ML-r2SCAN+U gives BiFe₄ScB₄O₁₅ (Cc, no. 9) (remark: without LO-TO splitting) a top optical phonon of 1280 cm⁻¹. ML-DFT (r2SCAN) gives Be₃RaTeO₆ (Pnc2, no. 30) (remark: without LO-TO splitting) a top optical phonon of 978 cm⁻¹. ML-DFT (r2SCAN) predicts that Ca₅Ge₃ (P2/m, no. 10) (remark: without LO-TO splitting) has a top optical phonon of 248 cm⁻¹. ML-DFT (r2SCAN) gives CH₄NaO₇P₂Sm (P2₁/c, no. 14) (remark: without LO-TO splitting) a top optical phonon of 3440 cm⁻¹. ML-DFT (r2SCAN) predicts that Ir₇U₄Ge₆ (Im3̄m, no. 229) (remark: without LO-TO splitting) has a top optical phonon of 218 cm⁻¹. ML-r2SCAN+U predicts that GaSr₃AsO₆ (Fm3̄m, no. 225) (remark: without LO-TO splitting) has a top optical phonon of 669 cm⁻¹. ML-r2SCAN+rVV10 predicts that Tl₆SI₄ (P4/mnc, no. 128) (remark: without LO-TO splitting) has a top optical phonon of 188 cm⁻¹. ML-DFT (r2SCAN) predicts that MgAlIO6 (P42nm) (remark: without LO-TO splitting) has a top optical phonon of 826 cm⁻¹. ML-DFT (r2SCAN) predicts that Sc₂CuAgS₄ (P1̄, no. 2) (remark: without LO-TO splitting) has a top optical phonon of 355 cm⁻¹. ML-DFT (r2SCAN) predicts that Lu₂SeO₆ (P2₁2₁2₁, no. 19) (remark: without LO-TO splitting) has a top optical phonon of 777 cm⁻¹. ML-DFT (r2SCAN) predicts that PdSrO₂ (I4̄m2, no. 119) (remark: without LO-TO splitting) has a top optical phonon of 567 cm⁻¹. ML-DFT (r2SCAN) predicts that ordered Sr₂.₅Ba₀.₅AlO₄F (Fmm2, no. 42) (remark: without LO-TO splitting) has a top optical phonon of 760 cm⁻¹.